Surrogate-model predictions

compound, space group, system, method, migration barrier [eV]
ZrO2, P21/c, "Ru migration by the interstitial mechanism, monoclinic, charge +3", estimated hybrid DFT (HSE06), 3.18
α-quartz GeO2, -, "migration of the manganese interstitial, +1 charge state", ML-predicted DFT (r2SCAN), 0.48
Si, Fd-3m, "Fe migration by the vacancy mechanism, diamond-cubic, on Si's site, paired with a vacancy of Si, charge -1", ML-estimated DFT (r2SCAN), 1.31
β-Ga2O3, -, "migration of the manganese interstitial, neutral", ML-DFT (r2SCAN), 0.11
wurtzite BeO, -, "migration of the bromine interstitial, -1 charge state", ML-hybrid DFT (HSE06), 1.78
wurtzite GaN, -, "migration of the tungsten interstitial, +4 charge state", ML-predicted DFT (r2SCAN), 1.48
hcp Co, -, vacancy-assisted diffusion of substitutional chromium on cobalt sites, estimated DFT (r2SCAN), 0.76
Si2N2O, Cmc21, "C migration by the vacancy mechanism, orthorhombic, on N's site, paired with a vacancy of N, charge +2", estimated DFT (r2SCAN), 3.88